Surrogate-model predictions

surrogate r2SCAN gives Si interstitial migration in germanium (+2 charge state) a migration barrier of 1.05 eV.

ML-HSE06 gives I migration by the interstitial mechanism in Al2O3 in R-3c (corundum, charge +1) a migration barrier of 1.64 eV.

ML-estimated HSE06 gives diffusion of O-site P via O vacancies in wurtzite beryllia in P63mc (+1 charge state) a migration barrier of 3.01 eV.

ML-r2SCAN gives Sr migration by the interstitial mechanism in InGaZnO4 in P2/m (ordered crystalline, charge +2) a migration barrier of 1.33 eV.

ML-predicted r2SCAN predicts that diffusion of F-site S via F vacancies in orthorhombic yttrium trifluoride in Pnma (neutral) has a migration barrier of 0.93 eV.

ML-predicted r2SCAN gives diffusion of Si-site Pt via Si vacancies in silicon (+2 charge state) a migration barrier of 1.54 eV.

estimated HSE06 predicts that As migration by the interstitial mechanism in Si2N2O in Cmc21 (orthorhombic, charge +3) has a migration barrier of 1.01 eV.

ML-estimated r2SCAN gives Nb interstitial migration in zinc-blende boron nitride in F-43m (neutral) a migration barrier of 1.81 eV.